Machine-learning estimates for materials that may not exist (not simulated directly)

crystal & symmetry & method & Debye temperature [K] \\
\hline
TiNbO4 & P312 & ML-r2SCAN+U & 610 \\
Y5Mn2Bi & I4/mcm & ML-r2SCAN & 233 \\
tetragonal SrMgMoAu$_2$ & I$\bar{4}$m2 & ML-r2SCAN & 208 \\
tetragonal TmAl$_2$Ge$_2$ & I4/mmm & ML-r2SCAN & 258 \\
monoclinic Cr$_2$PdNb$_4$Se$_{12}$ & C2/m & ML-r2SCAN+rVV10 & 221 \\
monoclinic Pd$_6$Pt$_2$Bi & C2/m & ML-r2SCAN & 220 \\
monoclinic Ca$_6$Ga$_8$Cu$_3$Rh & P2/c & ML-r2SCAN+rVV10 & 314 \\
Y2CoIrIn & Imm2 & ML-r2SCAN & 253 \\